Surrogate-model predictions

compound, space group, system, theory, result
zinc-blende ZnSe, -, nearest-neighbour pair of a single Ta atom replacing Zn and the Mo_Zn substitutional defect, estimated HSE06, binding energy (attraction positive) for Mo_Zn(+2) + Ta_Zn(+1) → Mo_Zn–Ta_Zn(+3) -0.61 eV
β-Ga2O3, -, complex of one Be atom in place of a host Ga atom and Cu substituting for Ga at nearest-neighbour separation, surrogate HSE06, binding energy of the complex formed via Be_Ga(0) + Cu_Ga(+1) → Be_Ga–Cu_Ga(+1) 0.65 eV
wurtzite ZnO, P63mc, nearest-neighbor pair of scandium in place of one zinc atom and sodium at a zinc site, ML-predicted HSE06, binding energy of the complex formed via Na_Zn(-1) + Sc_Zn(+1) → Na_Zn–Sc_Zn(0) 0.55 eV
wurtzite BeO, -, single O interstitial in the first coordination shell of the Ga_Be substitutional defect, ML-estimated HSE06, neutral binding energy 3.29 eV
c-BAs, -, "complex of substitutional nitrogen on the arsenic sublattice and an extra, interstitial iron atom", ML-predicted HSE06, neutral-state association energy 0.91 eV
β-Si3N4, -, complex of Hf on the Si site and a Li_i interstitial, ML-predicted HSE06, charge-conserving binding energy for Hf_Si(0) + Li_i(-1) → Hf_Si–Li_i(-1) 1.65 eV
InGaZnO4, P2/m, "one Ga atom in place of a host In atom directly beside the Cd-on-In substitution, an ordered alloy", ML-estimated HSE06, binding energy for Cd_In(0) + Ga_In(0) → Cd_In–Ga_In(0) 0.14 eV
wurtzite GaN, -, I substituting for N and Sn occupying one Ga site side by side, estimated HSE06, energy released by the reaction I_N(+2) + Sn_Ga(+1) → I_N–Sn_Ga(+3) -1.35 eV
"zircon, ZrSiO4", -, Ga on Si's site next to La on Si's site, estimated HSE06, binding energy with pair and constituents neutral 0.78 eV
4H-SiC, P63mc, O_i defect directly beside a single Al atom replacing C, ML-HSE06, pair binding energy at total charge -1 0.66 eV
zinc-blende GaAs, -, 1NN complex of interstitial Ni with substitutional Be on the Ga site, estimated HSE06, binding energy (positive if they attract) (Fermi level at the conduction band's bottom) 0.21 eV
bulk 2H-WS2, -, Cl_S substitutional defect directly beside one Y atom in place of a host W atom, ML-HSE06, binding energy of the pair in charge state -1 1.57 eV
bulk 2H-WSe2, -, Ta on W's site next to interstitial F, surrogate HSE06, fixed-charge binding energy for Ta_W(-1) + F_i(-1) + h⁺ → Ta_W–F_i(-1) 0.05 eV
BN, F-43m, O on N's site next to interstitial Cu, estimated HSE06, defect-pair binding energy for O_N(+1) + Cu_i(+1) → O_N–Cu_i(+2) -1.07 eV
α-quartz SiO2, -, oxygen interstitial beside carbon substituting for oxygen, surrogate HSE06, stabilization energy of the pair in C_O(-2) + O_i(-2) → C_O–O_i(-4) -2.24 eV
cubic Y2O3, -, F_O substitutional defect and substitutional Ga on the Y site on neighbouring sites, surrogate HSE06, binding energy in the neutral charge state 0.8 eV
monoclinic HfO2, -, Na_Hf-F_i complex, ML-HSE06, fixed-charge binding energy (q = -4) 0.03 eV
c-In2O3, -, Ga_O-F_i complex, ML-estimated HSE06, pair binding energy (Ga_O(0) + F_i(-1) → Ga_O–F_i(-1)) 0.77 eV
quartz-type GeO2, -, zirconium replacing a germanium atom paired with interstitial chromium, estimated HSE06, complex binding energy for total charge +2 0.37 eV
HfZrO4, Pc, "single Zr vacancy in the first coordination shell of the Hf vacancy, an ordered alloy", ML-estimated HSE06, binding energy (positive if they attract) (Fermi level at the host's own trapped hole's level) 1.33 eV
α-Al2O3, -, B on Al's site next to Si on Al's site, ML-estimated HSE06, neutral complex dissociation energy 1.11 eV
zinc-blende AlAs, -, Ba substituting for Al next to Ga at an Al site, surrogate HSE06, binding energy of the complex formed via Ba_Al(+1) + Ga_Al(0) → Ba_Al–Ga_Al(+1) 0.16 eV
rock-salt MgO, -, substitutional Ti on the Mg sublattice paired with a Co interstitial, surrogate HSE06, stabilization energy of the pair in Ti_Mg(+1) + Co_i(+1) → Ti_Mg–Co_i(+2) -0.19 eV
wurtzite AlN, -, single As atom replacing N next to the N monovacancy, estimated HSE06, binding energy (positive if they attract) (As_N(0) + v_N(-1) → As_N–v_N(-1)) 1.26 eV